At the ML-r2SCAN+U level, TlNa7Co2O6 (R-3) (at 300 K) shows a Λ_median of heat-carrying phonons of 7.3 nm.
According to ML-r2SCAN+rVV10, CaBr2 (Pnnm) (at 300 K) has a Λ_median of heat-carrying phonons of 6.5 nm.
At the ML-DFT-r2SCAN level, CuAl3P2Se2 (P-4m2) (at 300 K) shows a Λ_median of heat-carrying phonons of 69 nm.
According to ML-DFT-r2SCAN, AuScO2 (R-3m) (at 300 K) has a Λ_median of heat-carrying phonons of 42 nm.